1. WAu3 in P6/mmm, W–Au antisite pair, charge: 0: ML-DFT (r2SCAN) site-exchange energy for two neighboring atoms 2.31 eV
2. NaZrSn7Se16 in Cmcm, Sn–Se antisite pair, charge: 0: ML-r2SCAN+rVV10 site-exchange energy for two neighboring atoms 2.11 eV
3. Ag3SbS4 in Pmn21, Sb and S on each other's sites, charge: 0: ML-DFT (r2SCAN) site-exchange energy for two neighboring atoms 2.94 eV
4. TiCuGe in Pnma, Cu–Ge antisite pair, charge: 0: ML-DFT (r2SCAN) site-exchange energy for two neighboring atoms 1.33 eV
5. Cs2CaSiSe4 in Pmn21, Cs–Ca antisite pair, charge: 0: ML-DFT (r2SCAN) site-exchange energy for two neighboring atoms 1.38 eV
6. PbTiSnO6 in Pca21, Sn–Ti antisite pair, charge: 0: ML-DFT (r2SCAN) site-exchange energy for two neighboring atoms -0.12 eV
7. Ho4RhIn in F-43m, Rh and In on each other's sites, charge: 0: ML-DFT (r2SCAN) site-exchange energy for two neighboring atoms 1.48 eV
8. Be9C3N2 in P2/m, C–Be antisite pair, charge: 0: ML-DFT (r2SCAN) site-exchange energy for two neighboring atoms 5.40 eV
9. CdGaAsS in R3m, Cd–Ga antisite pair, charge: 0: ML-r2SCAN+rVV10 site-exchange energy for two neighboring atoms 0.84 eV
10. Ag2CdSiS4 in Pc, Ag–Cd antisite pair, charge: 0: ML-DFT (r2SCAN) site-exchange energy for two neighboring atoms 0.31 eV
11. Mg3Ru2O7 in Cmc21, Mg–Ru antisite pair, charge: 0: ML-DFT (r2SCAN) site-exchange energy for two neighboring atoms 0.72 eV
12. YMoO4 in Cmmm, Y–Mo antisite pair, charge: 0: ML-r2SCAN+U site-exchange energy for two neighboring atoms 1.64 eV